crystalline NiW–a-Al2O3 interface
functional: ML-r2SCAN
remark: a learned potential made the glass; this method failed a lab check
effective work function: 4.38 eV

Mg3Al–a-HfSiO4 interface, with 7 O/nm² at the interface
functional: ML-r2SCAN
remark: a learned potential made the glass; this method failed a lab check
effective work function: 3.63 eV

Mg3Ru–a-HfO2 interface, with 2 O/nm² at the interface
functional: ML-r2SCAN
remark: a learned potential made the glass; this method failed a lab check
effective work function: 3.42 eV

BaRe on amorphous SiO2
functional: ML-r2SCAN
remark: a learned potential made the glass; this method failed a lab check
effective work function: 2.80 eV

largely disordered VRh–a-HfO2 interface
functional: ML-r2SCAN
remark: a learned potential made the glass; this method failed a lab check
effective work function: 4.12 eV

crystalline Tc3Pt on amorphous HfO2
functional: ML-r2SCAN
remark: a learned potential made the glass; this method failed a lab check
effective work function: 4.43 eV

AlV–a-SiO2 interface
functional: ML-r2SCAN
remark: a learned potential made the glass; this method failed a lab check
effective work function: 3.98 eV

FeTa on amorphous Al2O3
functional: ML-r2SCAN
remark: a learned potential made the glass; this method failed a lab check
effective work function: 3.88 eV

AlSn–a-HfO2 interface
functional: ML-r2SCAN
remark: a learned potential made the glass; this method failed a lab check
effective work function: 3.61 eV

crystalline CdTi–a-Al2O3 interface
functional: ML-r2SCAN
remark: a learned potential made the glass; this method failed a lab check
effective work function: 3.76 eV

Sb3Au–a-ZrO2 interface, with 4.5 O/nm² at the interface
functional: ML-r2SCAN
remark: a learned potential made the glass; this method failed a lab check
effective work function: 4.98 eV

crystalline Ru3Zr–a-SiO2 interface
functional: ML-r2SCAN
remark: a learned potential made the glass; this method failed a lab check
effective work function: 4.10 eV